Output of a DFT surrogate for materials that may not exist

## YNi2(110)/Sr2Ta2O7(010) interface, lattice match 2
ML-r2SCAN+rVV10 results
remark: this method failed a lab check
interface separation energy: 1.75 J m⁻²

## monoclinic Ag2In2GeS6 (No. 9)
ML-HSE06 results
clamped-ion dielectric permittivity ε(∞): 5.59

## tetragonal TbSF (No. 129), point defect Tb(i), at the defect's most favorable μ limit
ML-r2SCAN with HSE06 band edges results
remark: further charges may be stable
midgap formation energy: 3.55 eV

## orthorhombic ThAs2S7 (No. 70)
ML-r2SCAN+rVV10 results
m_h*: 2.39 m_0

## LaYO3(100)/cubic CdS(110) stack
ML-r2SCAN+rVV10 with HSE06 band edges results
valence band offset ΔE_v (positive if lower in CdS): -0.90 eV

## Pb(001)/NaF(001) interface
ML-r2SCAN+rVV10 with HSE06 band edges results
Φ_Bn: 4.11 eV

## cubic SnZn (No. 221)
ML-r2SCAN results
remark: without LO-TO splitting
top zone-centre optical mode: 136 cm-1

## a-SiO2/a-HfO2 (oxide layer: 50% Sn + 50% Sr, 10.9×10¹⁴ cations/cm²)
ML-r2SCAN results
remark: a learned potential made the glass; this method failed a lab check; the HfO2 is largely crystalline
threshold-voltage change (ΔV_TH): -0.634 V